Surrogate-model predictions

Task: estimate the ML-predicted HSE06 result for substitutional Be on the Zn sublattice beside B in place of one Zn atom in zinc-blende ZnS.
Answer: binding energy with the Fermi level at mid-gap 0.07 eV

Q: What does surrogate HSE06 give for a complex of La on the Al site and Se at an O site in α-Al2O3 (remark: shallow levels aren't counted)?
A: The ε(+2/+1) − E_V is 1.78 eV.

Task: estimate the surrogate HSE06 result for B_i with charge -1 in Ga2O3 (β-phase).
Answer: rate-limiting migration barrier 1.66 eV

Task: estimate the ML-predicted HSE06 result for an extra O atom between lattice sites as a nearest neighbour of Zn occupying one Si site in alpha-quartz SiO2.
Answer: fixed-charge binding energy for Zn_Si(-2) + O_i(-2) → Zn_Si–O_i(-4) -2.33 eV

Q: What does ML-estimated HSE06 give for the nearest-neighbour pair of one K atom in place of a host Sn atom and the Ti_Sn substitutional defect in alpha-SnO?
A: The binding energy associated with K_Sn(-1) + Ti_Sn(0) + h⁺ → K_Sn–Ti_Sn(0) is 0.17 eV.

Task: estimate the ML-estimated HSE06 result for a complex of Al occupying one Ga site and the As monovacancy at nearest-neighbour separation in zinc-blende GaAs.
Answer: binding energy with pair and constituents neutral 0.25 eV

Q: What does estimated HSE06 give for Be on Al's site next to Re on Al's site in zinc-blende AlAs [F-43m] (remark: shallow levels aren't counted)?
A: The 0/-1 level, VBM-referenced is 1.34 eV.

Task: estimate the ML-HSE06 result for an interstitial Fe atom next to the Fe interstitial in monoclinic HfO2.
Answer: defect-pair binding energy for Fe_i(0) + Fe_i(0) → Fe_i–Fe_i(0) 0.46 eV

Task: estimate the surrogate r2SCAN result for La interstitial with charge +3 in zinc-blende ZnSe.
Answer: diffusion barrier 1.31 eV

Q: What does ML-estimated HSE06 give for the nearest-neighbour configuration of a vacant Ga site and O at an interstitial site in zinc-blende GaP [F-43m]?
A: The complex binding energy, v_Ga(-1) + O_i(0) → v_Ga–O_i(-1) is 1.19 eV.

Q: What does estimated HSE06 give for the N_O-C_i pair in quartz-type GeO2 (remark: shallow levels aren't counted)?
A: The +2/+1 ionization level above the VBM is 1.04 eV.

Task: estimate the ML-estimated HSE06 result for a nitrogen interstitial beside a B_Mg substitution in rock-salt MgO.
Answer: binding energy with pair and constituents neutral 5.24 eV